At the ML-r2SCAN meta-GGA level, the (10-12) surface of NaSc2Al7C7 in P-6m2 shows an E_vac − E_VBM of 3.72 eV. According to ML-r2SCAN+rVV10, a Ga2NP(11-20) slab in R3m, rhombohedral has an E_vac − E_VBM of 5.50 eV. At the ML-r2SCAN meta-GGA level, a KSe2V(110) slab in Pccn, orthorhombic shows an E_vac − E_VBM of 3.48 eV. According to ML-r2SCAN+rVV10, a HgMgTe6Zn4(131) slab in C222, orthorhombic has an E_vac − E_VBM of 5.49 eV. According to ML-r2SCAN meta-GGA, an As2InK2Li(310) slab in Cmce, orthorhombic has an E_vac − E_VBM of 3.19 eV. According to ML-r2SCAN+rVV10, an Ag2SrTe2(101) slab in Pnma, orthorhombic has an E_vac − E_VBM of 4.56 eV. According to ML-r2SCAN meta-GGA, a HfLi2O4Sr(100) slab in I-4m2, tetragonal has an E_vac − E_VBM of 4.89 eV. According to ML-r2SCAN meta-GGA, a Ga4HgP4S(11-20) slab in R3m, rhombohedral has an E_vac − E_VBM of 5.64 eV.